Estimated by a model fitted to DFT

formula & method & remark & result \\
\hline
MoO$_2$(010) (P2$_1$/c)/Au(100) (Fm-3m) stack & ML-r²SCAN+rVV10 & - & work of separation per unit area 0.65 J m⁻² \\
YGe(111) (Cmcm)/Mo$_2$C(101) (Pbcn) stack & ML-r²SCAN+rVV10 & - & work of separation per unit area 3.22 J m⁻² \\
film of Cu(111) on brookite-type TiO$_2$(001) & ML-r²SCAN+rVV10 & this method failed a lab check: a work of adhesion's change between two substrates & interface separation energy 1.12 J m⁻² \\
TaSi$_2$(10-10) (P6$_4$22)/Li$_2$S(110) (Fm-3m) stack & ML-r²SCAN+rVV10 & this method failed a lab check: work of separation & work of separation per unit area 1.11 J m⁻² \\
PtSi(100) (Pnma)/Na(100) (Im-3m) stack & ML-r²SCAN+rVV10 & - & work of separation per unit area 1.67 J m⁻² \\
InTe(100) (Fm-3m)/LiTl(100) (Pm-3m) stack & ML-r²SCAN+rVV10 & - & work of separation per unit area 1.03 J m⁻² \\
P41212 Ti5Si4(101) on R-3m CuCrO2(1-102) & ML-r²SCAN+rVV10 & this method failed a lab check: work of separation & work of separation per unit area 2.15 J m⁻² \\
Ti(10-10) (P6$_3$/mmc)/CaF$_2$(110) (Fm-3m) stack & ML-r²SCAN+rVV10 & this method failed a lab check: work of separation & work of separation per unit area 1.18 J m⁻² \\
Nb$_5$Se$_4$(110) (I4/m)/CdAs$_2$O$_6$(10-10) (P-31m) stack & ML-r²SCAN+rVV10 & this method failed a lab check: work of separation & work of separation per unit area 1.88 J m⁻² \\
NdMg$_2$(111) (Fd-3m)/Ti$_2$GaC(0001) (P6$_3$/mmc) stack & ML-r²SCAN+rVV10 & - & work of separation per unit area 2.88 J m⁻² \\
TiTe$_2$(0001) (P-3m1)/Hf$_3$Ge$_2$(110) (P4/mbm) stack & ML-r²SCAN+rVV10 & - & work of separation per unit area 1.6 J m⁻² \\
LaCuO$_2$(01-12) (R-3m)/HfSiO$_4$(100) (I4$_1$/amd) stack & ML-r²SCAN+rVV10 & - & work of separation per unit area 1.47 J m⁻² \\
film of CuPd(110) on VSi$_2$(11−21) & ML-r²SCAN+rVV10 & this method has passed no lab check, and failed one on pairs that react & interface separation energy 3.52 J m⁻² \\
Sc$_2$S$_3$(001) (Fddd)/Ge$_2$Sb$_2$Te$_5$(0001) (P-3m1) stack & ML-r²SCAN+rVV10 & - & work of separation per unit area 0.4 J m⁻² \\
Fd-3m HfMo2(110) on I4/m Nb5Te4(110) & ML-r²SCAN+rVV10 & - & work of separation per unit area 2.41 J m⁻² \\
I4/mcm Ta2B(001) on Fd-3m C(100) & ML-r²SCAN+rVV10 & this method failed a lab check: work of separation & work of separation per unit area 6.51 J m⁻² \\